Estimates, from a fitted model

Columns: ML-estimated refractive index; ML-estimated band gap [electron volts]
K2NiMo2O14H12: 1.6 3.4
Ca3STe2O8: 1.8 4.0
Bi2H2Se3S: 3.5 1.0
Pb0.516Cd0.398Sr0.0808Ba0.0043F2: 1.7 5.6
yttrium bismuth oxide (Y3Bi5O12): 2.3 2.9
cesium gallium zirconium oxide (CsGaZrO4): 1.8 5.1
GeO: 2.5 2.0
Ba0.259Sr0.1344Ca0.405Mg0.2016F2: 1.5 10.0
Sc2Te0.45O2.55: 2.5 2.3
RbNbTe2O9: 1.9 3.4
Ba0.25SrPr1.75O4: 2.0 4.6
Gd2CI0.6Cl1.4: 2.5 0.44
RbPRuO5: 2.0 1.2
zinc chromium oxide (ZnCrO4): 2.1 2.3
Pb0.621Cd0.3Sr0.0711Ca0.0079F2: 1.7 5.4
Ba2NF: 2.2 1.9
lithium yttrium molybdenum sulfide (LiYMo3S8): 3.3 1.1
Li6S2IO8F: 1.5 6.8
TePb2O4: 2.3 3.1
AsKO4Sr: 1.7 5.4
Ca0.31Sr0.38Mn0.0093Ba0.3007F2: 1.4 8.8
Fe0.975Mn0.018Cu0.003Mg0.002Ca0.002CO3: 1.8 3.4
cubic Ca0.248Ni0.062Sr0.38Ba0.31F2 (Fm-3m): 1.4 6.7
FeNaGe3O8: 1.8 2.9
Cd0.1Pb0.9F2: 1.8 5.4
cubic Ca0.38Sr0.31Ba0.31F1.6Cl0.4 (Fm-3m): 1.5 8.5
Na8Cr3SO16: 1.7 2.5
K6Co2Mn4SO16: 2.0 1.6
Li2SO6H4: 1.5 7.5
MgK2SO5: 1.5 7.1
Mg3Cr2(GeO4)3: 1.9 3.5
BeBGeO4(OH): 1.7 6.1